# ML estimates (not first-principles results)

Crystal  Symmetry  Case  Method  Remark  Result
rhombohedral Cd3Ga2Se6 (cadmium gallium selenide)  R3  -  ML-r2SCAN  -  formation enthalpy -0.7 eV/atom
orthorhombic NaGeB3  Pnnm  (010) surface plane  ML-r2SCAN+rVV10  -  VBM depth below vacuum 3.8 eV
O in Pt at 650 K  -  -  ML-r2SCAN  -  ΔG_seg (bulk → GB) -0.5 eV
CoAl(110)/GaN(11−20) (wurtzite structure) interface  -  -  ML-r2SCAN+rVV10  this method failed a lab check  ideal work of separation (W_sep) 2.1 J/m^2